A fitted model's guesses for possibly hypothetical materials (not simulated directly)

Formula; Functional; Remark; Work of separation (WoS) [J m-2]
MoB(110) (α-MoB type)–Pt3Sn(111) interface; ML-r2SCAN+rVV10; this method failed a lab check; 3.32
IrO2(110) (rutile type)–La(111) interface; ML-r2SCAN+rVV10; this method failed a lab check; 4.90
Sc2O3(110) (bixbyite type)–NiAl(110) interface; ML-r2SCAN+rVV10; this method failed a lab check; 1.18
Ti2N(110) (anti-rutile type)–Os(0001) interface; ML-r2SCAN+rVV10; this method failed a lab check; 4.22
Os(0001) on NaCl(001) (rock salt structure); ML-r2SCAN+rVV10; this method failed a lab check; 0.45
Ta2O5(111) (B-type pentoxide type)–Li(110) interface; ML-r2SCAN+rVV10; this method failed a lab check; 1.72
ZrN(001) (rock salt type)–Sc(0001) interface; ML-r2SCAN+rVV10; this method failed a lab check; 2.73
V(110) on SnO2(110) (rutile structure); ML-r2SCAN+rVV10; this method failed a lab check; 3.94
Ni(111) on MgWO4(−111) (wolframite structure); ML-r2SCAN+rVV10; this method failed a lab check; 1.10
Nb2O5(111) (B-type pentoxide type)–TiAl(101) interface; ML-r2SCAN+rVV10; this method failed a lab check; 2.19
CaZrO3(001) (orthorhombic perovskite type)–Au(001) interface; ML-r2SCAN+rVV10; this method failed a lab check; 0.92
V(110) on LiF(001) (rock salt structure); ML-r2SCAN+rVV10; this method failed a lab check; 0.33
Pt(111) on Ta-ended Ta2N(0001) (ε-Fe2N structure); ML-r2SCAN+rVV10; this method failed a lab check; 6.21
Ta-terminated Ta2AlC(0001) (211 MAX type)–Ag(111) interface; ML-r2SCAN+rVV10; this method failed a lab check; 3.34
La2O3(0001) (A-type sesquioxide type)–Pt3Sn(111) interface; ML-r2SCAN+rVV10; this method failed a lab check; 1.07
Au(111) on SrF2(110) (fluorite structure); ML-r2SCAN+rVV10; this method failed a lab check; 0.44